Estimated by a model fitted to DFT

## low quartz (silica), defect pair of Fe in an interstitial position and K in an interstitial position
surrogate HSE results
remark: shallow levels aren't counted
transition level below conduction band (+2/+1): 4.63 eV

## C in Fd-3m, Al on C's site next to interstitial Li
ML-predicted HSE results
remark: shallow levels aren't counted
transition level below conduction band (+1/0): 5.01 eV

## diamond-cubic Ge in Fd-3m, Te on Ge's site next to interstitial Cl
ML-estimated HSE results
remark: shallow levels aren't counted
transition level below conduction band (+2/+1): 0.65 eV

## monoclinic zirconium dioxide in No. 14, defect pair of a substitutional Cu impurity at the Zr site and a substitutional Se impurity at the O site
surrogate HSE results
remark: shallow levels aren't counted
transition level below conduction band (+1/-1): 3.26 eV

## zinc-blende SiGe, defect pair of a substitutional Pt impurity at the Si site and a substitutional Zn impurity at the Si site, ordered alloy structure
estimated HSE results
remark: shallow levels aren't counted
transition level below conduction band (0/-1): 0.63 eV

## rhombohedral LAO in No. 167, defect pair of a substitutional S impurity at the O site and Fe in an interstitial position
ML-HSE results
remark: shallow levels aren't counted
transition level below conduction band (+3/+2): 3.84 eV

## monoclinic gallium(III) oxide, defect pair of a substitutional C impurity at the O site and a substitutional Fe impurity at the Ga site
surrogate HSE results
remark: shallow levels aren't counted
transition level below conduction band (-1/-2): 0.01 eV

## monoclinic HfO2 in P21/c, Ag on Hf's site next to Sc on Hf's site
ML-predicted HSE results
remark: shallow levels aren't counted
transition level below conduction band (0/-1): 4.83 eV

## monoclinic IGZO in No. 10, defect pair of a substitutional Ti impurity at the In site and a substitutional W impurity at the Zn site, ordered alloy structure
estimated HSE results
remark: shallow levels aren't counted
transition level below conduction band (+5/+4): 1.59 eV

## 4H-silicon carbide, defect pair of a substitutional Mn impurity at the C site and a substitutional vanadium impurity at the Si site
surrogate HSE results
remark: shallow levels aren't counted
transition level below conduction band (+3/+2): 3 eV

## α-beryllium oxide, defect pair of a substitutional B impurity at the Be site and a substitutional Zn impurity at the Be site
ML-estimated HSE results
remark: shallow levels aren't counted
transition level below conduction band (-1/-3): 1.26 eV

## tetragonal STO, defect pair of a substitutional W impurity at the Sr site and a substitutional Y impurity at the Sr site
estimated HSE results
remark: shallow levels aren't counted
transition level below conduction band (+4/+3): 1.25 eV

## gallium nitride, defect pair of a substitutional As impurity at the Ga site and a substitutional Si impurity at the Ga site
estimated HSE results
remark: shallow levels aren't counted
transition level below conduction band (+3/+1): 1.29 eV

## CuAu-I ordered InGaAs$_2$ in No. 115, defect pair of a substitutional Cu impurity at the Ga site and a substitutional P impurity at the As site, ordered alloy structure
ML-estimated HSE results
remark: shallow levels aren't counted
transition level below conduction band (0/-1): 0.51 eV

## alpha-aluminum oxide in No. 167, defect pair of a substitutional C impurity at the O site and a substitutional K impurity at the Al site
surrogate HSE results
remark: shallow levels aren't counted
transition level below conduction band (+4/+2): 6.18 eV

## hafnon (hafnium silicate), defect pair of a substitutional Mo impurity at the Hf site and Cl in an interstitial position
ML-HSE results
remark: shallow levels aren't counted
transition level below conduction band (-1/-2): 1.91 eV